- Zr<sub>3</sub>RhAl<sub>3</sub>Ge<sub>2</sub> in C2/m: ML-DFT-r2SCAN resistivity times mean free path 22.5 ×10⁻¹⁶ Ω m²
- LaFeCuAs<sub>2</sub> in I-4m2: ML-DFT-r2SCAN resistivity times mean free path 48.6 ×10⁻¹⁶ Ω m²
- CoRhAs<sub>4</sub> in P2/m: ML-DFT-r2SCAN resistivity times mean free path 30.6 ×10⁻¹⁶ Ω m²
- Ba<sub>6</sub>ZnN<sub>3</sub> in P2<sub>1</sub>/m: ML-r²SCAN+rVV10 resistivity times mean free path 99 ×10⁻¹⁶ Ω m²
- InPb in P2<sub>1</sub>/m: ML-DFT-r2SCAN resistivity times mean free path 9.3 ×10⁻¹⁶ Ω m²
- Ca<sub>2</sub>Mn<sub>5</sub>Si<sub>2</sub>Sn<sub>2</sub> in Pmc2<sub>1</sub>: ML-DFT-r2SCAN resistivity times mean free path 41.4 ×10⁻¹⁶ Ω m²
- ScHf2NbAs4 in P2/m: ML-DFT-r2SCAN resistivity times mean free path 17.4 ×10⁻¹⁶ Ω m²
- Sc5AsNa5 in C2/m: ML-r²SCAN+rVV10 resistivity times mean free path 38.6 ×10⁻¹⁶ Ω m²